Estimated by a model fitted to DFT

Task: estimate the estimated HSE06 result for the O_Ge-Sb_Ge associate in Ge (germanium) (remark: shallow levels aren't counted).
Answer: transition level above valence band (+1/-1) 0.51 eV